ML-r2SCAN+rVV10 predicts that Fe(110) on CaO(001) (rock salt structure) (remark: this method failed a lab check) has a metal–substrate work of adhesion W<sub>a</sub> (not exceeding 2σ_metal) of 1.01 J/m^2. ML-r2SCAN+rVV10 predicts that CuAu(101) on top of ZrSiO<sub>4</sub>(100) (remark: this method failed a lab check) has a metal–substrate work of adhesion W<sub>a</sub> (not exceeding 2σ_metal) of 0.75 J/m^2. ML-r2SCAN+rVV10 gives Nb(110) on top of SrF<sub>2</sub>(110) (remark: this method failed a lab check) a metal–substrate work of adhesion W<sub>a</sub> (not exceeding 2σ_metal) of 0.67 J/m^2. ML-r2SCAN+rVV10 gives Pt3Sn(111) on TaN-ended TaN(10−11) (tungsten carbide structure) (remark: this method failed a lab check) a metal–substrate work of adhesion W<sub>a</sub> (not exceeding 2σ_metal) of 3.14 J/m^2. ML-r2SCAN+rVV10 gives Au(111) on NaCl(001) (rock salt structure) (remark: this method failed a lab check) a metal–substrate work of adhesion W<sub>a</sub> (not exceeding 2σ_metal) of 0.396 J/m^2. ML-r2SCAN+rVV10 gives Mo(110) on top of LaScO<sub>3</sub>(001) (remark: this method failed a lab check) a metal–substrate work of adhesion W<sub>a</sub> (not exceeding 2σ_metal) of 2.00 J/m^2. ML-r2SCAN+rVV10 predicts that TiN(001) on top of BaSO<sub>4</sub>(001) (remark: this method failed a lab check) has a metal–substrate work of adhesion W<sub>a</sub> (not exceeding 2σ_metal) of 0.56 J/m^2. ML-r2SCAN+rVV10 predicts that In(101) on V2O5(001) (shcherbinaite structure) (remark: this method failed a lab check) has a metal–substrate work of adhesion W<sub>a</sub> (not exceeding 2σ_metal) of 0.74 J/m^2. ML-r2SCAN+rVV10 predicts that Bi(0001) on top of Pt<sub>2</sub>Si(112) (remark: this method failed a lab check) has a metal–substrate work of adhesion W<sub>a</sub> (not exceeding 2σ_metal) of 0.63 J/m^2. ML-r2SCAN+rVV10 gives Al<sub>3</sub>Sc(111) on top of RuSi(110) (remark: this method failed a lab check) a metal–substrate work of adhesion W<sub>a</sub> (not exceeding 2σ_metal) of 2.91 J/m^2. ML-r2SCAN+rVV10 gives Tl(0001) on top of Pt<sub>2</sub>Si(100) (remark: this method failed a lab check) a metal–substrate work of adhesion W<sub>a</sub> (not exceeding 2σ_metal) of 0.93 J/m^2. ML-r2SCAN+rVV10 predicts that Mg(0001) on top of Hf-terminated HfB<sub>2</sub>(0001) (remark: this method failed a lab check) has a metal–substrate work of adhesion W<sub>a</sub> (not exceeding 2σ_metal) of 1.35 J/m^2. ML-r2SCAN+rVV10 gives Re(0001) on top of Ni<sub>2</sub>Si(100) (remark: this method failed a lab check) a metal–substrate work of adhesion W<sub>a</sub> (not exceeding 2σ_metal) of 4.32 J/m^2. ML-r2SCAN+rVV10 gives Ir(111) on top of WO<sub>2</sub>(100) (remark: this method failed a lab check) a metal–substrate work of adhesion W<sub>a</sub> (not exceeding 2σ_metal) of 2.15 J/m^2. ML-r2SCAN+rVV10 gives TiAl(101) on top of YF<sub>3</sub>(111) (remark: this method failed a lab check) a metal–substrate work of adhesion W<sub>a</sub> (not exceeding 2σ_metal) of 0.86 J/m^2. ML-r2SCAN+rVV10 gives Ru(0001) on top of TaSi<sub>2</sub>(10−11) (remark: this method failed a lab check) a metal–substrate work of adhesion W<sub>a</sub> (not exceeding 2σ_metal) of 4.57 J/m^2.